Crystal & Theory & Interface dipole [eV] \\
\hline
TiO2(110) (P42/mnm) covered by trigonal Pr2O3(01-11) & ML-r2SCAN+rVV10 & -1.30 \\